Neural-network predictions

Calculations on triclinic Hf$_{8}$SiNi$_{4}$H$_{12}$O$_{17}$ (space group P-1) with ML-hybrid DFT (HSE06) yield a refractive index of 2.14.

Calculations on tetragonal Al$_{2}$Ga$_{10}$GeAsIr$_{16}$ (space group P4mm) with ML-DFT (r2SCAN) yield a Young's modulus of 231 GPa.

With ML-r²SCAN+rVV10, we obtain for Pbam Ru5Si3(100) on C2/c Y2GeO5(11-1) an interface dipole of 0.97 eV.

With ML-DFT (r2SCAN), we obtain for trigonal Mn$_{3}$AlGa$_{3}$Co$_{9}$ (space group P3m1) an interband ε2 (1.25 eV) of 20.8.

With ML-r²SCAN with HSE06 band edges, we obtain for interstitial F in monoclinic Ag$_{2}$CuAlF$_{6}$ (space group C2/m) (growth conditions most conducive to defect formation) (remark: further charges may be stable) a formation energy with Fermi level at valence band top (charge 0) of 0.87 eV.

With ML-DFT (r2SCAN), we obtain for orthorhombic VCoPt (space group Cmcm) a size of the spin polarisation at Fermi level of 0.1 %.

With ML-DFT (r2SCAN), we obtain for rhombohedral PtMgPd$_{4}$Ga$_{2}$ (space group R-3m) a rms Fermi velocity of 6.84 ×10⁵ m/s.

With ML-r²SCAN+rVV10 shifted to the HSE06 gap, we obtain for triclinic C$_{17}$H$_{12}$ClFN$_{2}$O$_{2}$ (space group P-1) an onset of direct absorption at 1 per μm of 3.58 eV.

Calculations on rhombohedral PbW$_{6}$Se$_{8}$ (space group R-3) with ML-DFT (r2SCAN) yield an elastic constant (C13) of 47 GPa.

Calculations on Re(10-10)/PtSn$_{2}$(111) with ML-r²SCAN+rVV10 yield a contact potential of 0.51 eV.

With ML-DFT (r2SCAN), we obtain for monoclinic Co$_{16}$Ga$_{14}$SiB (space group Cm) a largest atomic moment of 1.05 μB.

With ML-hybrid DFT (HSE06), we obtain for trigonal AcFePtO$_{6}$ (space group P312) a refractive index of 2.69.